Estimated by a model fitted to DFT

{"formula": "P-3m1 SnS2(0001) on P63mc AlN(0001)A", "xc": "ML-predicted r2SCAN+rVV10", "work of interfacial separation [J m-2]": 1}
{"formula": "hexagonal titanium(10-10)/tetragonal gold(I) iodide (001)", "xc": "ML-predicted r2SCAN+rVV10", "remark": "this method failed a lab check: work of separation", "work of interfacial separation [J m-2]": 1.66}
{"formula": "P63/mmc Ti(0001) on Fd-3m LuRh2(111)", "xc": "ML-predicted r2SCAN+rVV10", "work of interfacial separation [J m-2]": 5.79}
{"formula": "cubic nickel monoaluminide (110)/orthorhombic Nb5B6(010)", "xc": "ML-predicted r2SCAN+rVV10", "work of interfacial separation [J m-2]": 3.89}
{"formula": "tetragonal lead tetrafluoride (001)/hexagonal scandium oxysulfide (0001)", "xc": "ML-predicted r2SCAN+rVV10", "work of interfacial separation [J m-2]": 0.86}
{"formula": "monoclinic Co2Al9(011)/hexagonal magnesium diboride (10-10)", "xc": "ML-predicted r2SCAN+rVV10", "work of interfacial separation [J m-2]": 3.62}
{"formula": "CrB-type tantalum monoboride (001)/hexagonal molybdenum ditelluride (0001)", "xc": "ML-predicted r2SCAN+rVV10", "remark": "this method failed a lab check: work of separation", "work of interfacial separation [J m-2]": 1.24}
{"formula": "Li(110) on AlF3(10−10) (rhombohedral trifluoride structure)", "xc": "ML-predicted r2SCAN+rVV10", "remark": "this method failed a lab check: a work of adhesion's change between two substrates", "work of separation (WoS) [J m-2]": 1.54}
{"formula": "La(111) on HfO2(001) (baddeleyite structure)", "xc": "ML-predicted r2SCAN+rVV10", "remark": "this method failed a lab check: a work of adhesion's change between two substrates", "work of separation (WoS) [J m-2]": 1.99}
{"formula": "fcc copper(111)/rhombohedral Ba2PCl(0001)", "xc": "ML-predicted r2SCAN+rVV10", "remark": "this method failed a lab check: work of separation", "work of interfacial separation [J m-2]": 0.62}
{"formula": "hafnium(0001)–Al-ended titanium aluminum carbide 312 (0001) (312 MAX type) interface", "xc": "ML-predicted r2SCAN+rVV10", "remark": "this method has passed no lab check, and failed one on pairs that react", "work of separation (WoS) [J m-2]": 3.63}
{"formula": "tetragonal tungsten disilicide (001)/bcc sodium(111)", "xc": "ML-predicted r2SCAN+rVV10", "work of interfacial separation [J m-2]": 1.6}
{"formula": "Cmcm Zr3AlN(001) on P-4m2 AlInP2(112) [zincblende (110)]", "xc": "ML-predicted r2SCAN+rVV10", "remark": "this method failed a lab check: work of separation", "work of interfacial separation [J m-2]": 2.1}
{"formula": "hexagonal molybdenum monocarbide (10-10)/cubic HfPdSn(100)", "xc": "ML-predicted r2SCAN+rVV10", "remark": "this method failed a lab check: work of separation", "work of interfacial separation [J m-2]": 3.27}
{"formula": "cubic V3Sb(100)/cubic aluminum phosphide (100)", "xc": "ML-predicted r2SCAN+rVV10", "remark": "this method failed a lab check: work of separation", "work of interfacial separation [J m-2]": 2.96}
{"formula": "cubic TiIr3(111)/cubic ZrRu(111)", "xc": "ML-predicted r2SCAN+rVV10", "work of interfacial separation [J m-2]": 4.58}